## V6InSi (Pm-3)
ML-r²SCAN results
elastic shear modulus: 67 GPa

## P6/mmm BaAg5(11-21) on Fm-3m Cs2ZrCl6(100)
ML-r²SCAN+rVV10 results
remark: this method failed a lab check
work of separation: 0.26 J m-2

## AlSn3Ir2Pd2 (I4/mmm, #139)
ML-r²SCAN results
plasma frequency: 4.96 eV

## MgTiPbO2(AsO4)2 (P-1, #2)
ML-r²SCAN+rVV10, averaged at 300 K results
⟨mh*⟩: 4.3 mₑ